## Cd(0001)/LaAlO3(11−20)
ML-r2SCAN+rVV10 with HSE06 band edges results
electron barrier: 1.25 eV

## Ca(111)/corundum-structured Al2O3(01−12)
ML-r2SCAN+rVV10 with HSE06 band edges results
electron barrier: 2.89 eV

## Ta(110)/LiF(110)
ML-r2SCAN+rVV10 with HSE06 band edges results
electron barrier: 4.87 eV

## Pd(111)/KBr(110)
ML-r2SCAN+rVV10 with HSE06 band edges results
electron barrier: 2.54 eV

## CuZn(110)/corundum-structured Al2O3(0001)
ML-r2SCAN+rVV10 with HSE06 band edges results
electron barrier: 5.04 eV

## Ni(001)/BaO(001)
ML-r2SCAN+rVV10 with HSE06 band edges results
electron barrier: 1.14 eV

## Nb(110)/HfGeO4(112)
ML-r2SCAN+rVV10 with HSE06 band edges results
electron barrier: 2.15 eV

## RuAl(110)/α-cristobalite-structured SiO2(001)
ML-r2SCAN+rVV10 with HSE06 band edges results
electron barrier: 3.33 eV

## Ag(111) on Na2O(111) (antifluorite structure)
ML-r2SCAN+rVV10 with HSE06 band edges results
electron barrier: 2.49 eV

## Zn(0001)/KTaO3(110)
ML-r2SCAN+rVV10 with HSE06 band edges results
electron barrier: -0.46 eV

## Al3Sc(111)/Hf-terminated SrHfO3(010)
ML-r2SCAN+rVV10 with HSE06 band edges results
electron barrier: 1.88 eV

## Cu3Au(111)/YVO4(110)
ML-r2SCAN+rVV10 with HSE06 band edges results
electron barrier: 0.38 eV